Surrogate-model predictions

Formula	Functional	Remark	Work of separation [J/m²]
TiB(210) (FeB type) with a RuAl(110) overlayer	ML-estimated r²SCAN+rVV10	this method has passed no lab check, and failed one on pairs that react	4.55
R-3m B(01-12) on P212121 ZnO2H2(101)	ML-estimated r²SCAN+rVV10	-	1.91
Ra(100) (Im3̄m) deposited on BeTe(100) (F4̄3m)	ML-estimated r²SCAN+rVV10	this method failed a lab check: work of separation	0.96
BaSO₄(100) (baryte type) with a Tl(0001) overlayer	ML-estimated r²SCAN+rVV10	this method failed a lab check: a work of adhesion's change between two substrates	0.42
LaRh(001) (Cmcm) deposited on WSi₂(110) (I4/mmm)	ML-estimated r²SCAN+rVV10	-	2.85
AgCd₂GaS₄(100) (Pmn2₁) deposited on Ag₂GeS₃(110) (Cmc2₁)	ML-estimated r²SCAN+rVV10	-	1.02
Mo₂B(211) (I4/mcm) deposited on FeNi(001) (P4/mmm)	ML-estimated r²SCAN+rVV10	-	4.97
Cmcm NiB(010) on R-3m Ba3V2O8(0001)	ML-estimated r²SCAN+rVV10	this method failed a lab check: work of separation	0.41
Fm-3m Cu(100) on R-3c Fe2O3(0001)	ML-estimated r²SCAN+rVV10	this method failed a lab check: work of separation	1.87
InTe(100) (Fm3̄m) deposited on LaMg₂(100) (Fd3̄m)	ML-estimated r²SCAN+rVV10	-	2.12
Fe₃O₄(100) (Fd3̄m) deposited on RuP₂(101) (Pnnm)	ML-estimated r²SCAN+rVV10	this method failed a lab check: work of separation	1.93
R-3m MoB2(10-14) on I4/mcm Fe2B(101)	ML-estimated r²SCAN+rVV10	-	3.84
P4/mbm Mo3B2(100) on Fm-3m Ni(100)	ML-estimated r²SCAN+rVV10	-	4.83
TiAl₃(001) (I4/mmm) deposited on Ge(100) (Fd3̄m)	ML-estimated r²SCAN+rVV10	this method failed a lab check: work of separation	3.05
P63/mmc Ti(0001) on Fm-3m KBr(110)	ML-estimated r²SCAN+rVV10	this method failed a lab check: work of separation	0.65
Be(0001) (P6₃/mmc) deposited on Pd₃P₂S₈(0001) (P3̄m1)	ML-estimated r²SCAN+rVV10	this method failed a lab check: work of separation	0.95